{"formula": "orthorhombic NdRhO3(100) on half-Heusler ZrCoBi(100)", "xc": "ML-r²SCAN+rVV10 with HSE06 band edges", "remark": "4f levels left out", "valence offset (film less substrate) [eV]": -0.82}
{"formula": "I4/m Ba2CaWO6(001) on R-3c InF3(0001)", "xc": "ML-r²SCAN+rVV10 with HSE06 band edges", "valence offset (film less substrate) [eV]": 3.45}
{"formula": "Fm-3m BaO(100) on Cmcm La3TaO7(001)", "xc": "ML-r²SCAN+rVV10 with HSE06 band edges", "valence offset (film less substrate) [eV]": 0.50}
{"formula": "cubic ZrO2(111) on orthorhombic Sr2Nb2O7(010)", "xc": "ML-r²SCAN+rVV10 with HSE06 band edges", "valence offset (film less substrate) [eV]": 0.67}
{"formula": "cubic RbI(100) on B1 HoN(100), coincidence cell 2", "xc": "ML-r²SCAN+rVV10 with HSE06 band edges", "remark": "4f levels left out", "valence offset (film less substrate) [eV]": -2.63}
{"formula": "cubic BaSe(100) on tetragonal Ga2Te5(121)", "xc": "ML-r²SCAN+rVV10 with HSE06 band edges", "valence offset (film less substrate) [eV]": -0.40}
{"formula": "cubic C(111) on antifluorite Na2Te(111)", "xc": "ML-r²SCAN+rVV10 with HSE06 band edges", "valence offset (film less substrate) [eV]": -0.26}
{"formula": "trigonal ZrS2(0001) on InSe(0001) (P-6m2)", "xc": "ML-r²SCAN+rVV10 with HSE06 band edges", "valence offset (film less substrate) [eV]": -1.09}
{"formula": "trigonal BaZnO2(01-12) on tetragonal BaTiO3(100), coincidence cell 2", "xc": "ML-r²SCAN+rVV10 with HSE06 band edges", "valence offset (film less substrate) [eV]": 0.26}
{"formula": "tetragonal InGaSb2(001) [zincblende (100)] on trigonal BaZnO2(01-12)", "xc": "ML-r²SCAN+rVV10 with HSE06 band edges", "valence offset (film less substrate) [eV]": 2.76}
{"formula": "NaCl-type NdN(100) on tetragonal AlGaAs2(001) [zincblende (100)], coincidence cell 2", "xc": "ML-r²SCAN+rVV10 with HSE06 band edges", "remark": "4f levels left out", "valence offset (film less substrate) [eV]": -0.52}
{"formula": "R-3c AlF3(01-12) on Pnna GeAsSe(001)", "xc": "ML-r²SCAN+rVV10 with HSE06 band edges", "valence offset (film less substrate) [eV]": -6.62}
{"formula": "P-4m2 InGaSb2(100) [zincblende (110)] on P63/mmc MoSe2(0001), fit 2", "xc": "ML-r²SCAN+rVV10 with HSE06 band edges", "valence offset (film less substrate) [eV]": 0.79}
{"formula": "tetragonal BiOCl(001) on anticotunnite Cs2S(100)", "xc": "ML-r²SCAN+rVV10 with HSE06 band edges", "valence offset (film less substrate) [eV]": -3.22}
{"formula": "tetragonal MgF2(100) on cubic CdSe(110)", "xc": "ML-r²SCAN+rVV10 with HSE06 band edges", "valence offset (film less substrate) [eV]": -5.09}
{"formula": "rhombohedral BiAlO3(11-20) on monoclinic Y2S3(10-1)", "xc": "ML-r²SCAN+rVV10 with HSE06 band edges", "valence offset (film less substrate) [eV]": -1.71}